Estimates, from a fitted model

# ML-estimated thermal conductivity [W/(m K)]; ML-estimated highest phonon frequency [cm⁻¹]
MnSe3F, 1.5 334
Ba3PNO3 [P6_3/mmc], 1.3 1029
Eu0.4Sr0.6Rh2P2, 9 408
Ga3NiP4, 9 384
Cd0.8Sr0.2F2, 1.5 391
Ba3TiO5 [I4/mcm], 1.4 740
K0.5Li1.5O, 4.7 522
BaBePF, 3.6 575
BaSm2MgO5, 2.0 641
V4SiC, 20 648
NaDySn2Se6, 0.76 241
GdCa4La3O10, 1.4 618
LiTlTe, 0.63 257
PbC18F20, 1.7 1757
Bi1.3Sb0.7S3, 0.76 316
Ba0.88Sr0.12F2, 3.4 300